{"compound": "a-Hf₀.₇₇Ti₀.₁₅Zr₀.₀₈O₂", "method": "ML-r2SCAN+rVV10", "remark": "a learned potential made the glass", "Young modulus [GPa]": 147}